All results below come from a machine-learned surrogate that estimates what the named method would give; none is a calculation or measurement. Some random noise has been added.

With ML-predicted HSE06, the defect binding energy (pair and separate parts all uncharged, positive means bound) for a pair of adjacent defects in SiGe, ordered as zinc blende (the real alloy is random) comprising H on the Si sublattice and As at a site normally held by Si is 0.8 eV.
In this work, the complex binding energy (sum of the two neutral formation energies minus that of the neutral pair) for a complex of Mo at a site normally held by Si and the Ni_Si substitutional defect at nearest-neighbour separation in Si at the ML-predicted HSE06 level is 0.7 eV.
In the case of an interstitial vanadium atom held at a monovacancy with three Zn substituted in its first shell in Si (remark: all defects neutral), the stepwise interstitial binding energy from ML-predicted HSE06 is about 1.7 eV.
For a system consisting of the first-neighbour pair formed by the Pt_i defect and substitutional vanadium in silicon, the ML-predicted HSE06 pair binding energy (neutral charge states, negative if unbound) is 1.4 eV.
In the case of the Pd interstitial trapped by a single SeV defect in Ge (Fd-3m), the sequential binding energy (energy with which the preformed neutral cluster holds one further neutral interstitial) from ML-predicted HSE06 is 3.2 eV.
The pair dissociation energy (energy needed to split the neutral pair into isolated neutral defects) for a defect pair in SiGe with the Mn interstitial next to F at an interstitial site, according to ML-predicted HSE06, is 0.2 eV.
Using ML-predicted HSE06, we find that the defect-pair binding energy (all species neutral, positive for attraction) for an extra Cr atom between lattice sites adjacent to substitutional Ni on the Si site in silicon is 2.4 eV.
Our ML-predicted HSE06 estimate of the interstitial binding energy (relative to the existing neutral cluster and a distant neutral interstitial, positive if bound) for the complex formed when an interstitial Au atom joins a cluster of two Al substituted next to a vacancy in silicon is 4.6 eV.
With exchange and correlation described by ML-predicted HSE06, the pair binding energy for a vacant Si site and Fe on the Si sublattice side by side in silicon (remark: all defects neutral) is 2.1 eV.
The ML-predicted HSE06 incremental interstitial binding energy for a vacant site bordered by four P in substitutional positions in germanium after capturing an interstitial Na atom (remark: all defects neutral) is 2.24 eV.
System: an interstitial Pd atom and substitutional Bi on the Si site on neighbouring sites in SiGe, ordered as zinc blende (the real alloy is random) (remark: all defects neutral); functional: ML-predicted HSE06; binding energy: about 0.37 eV.
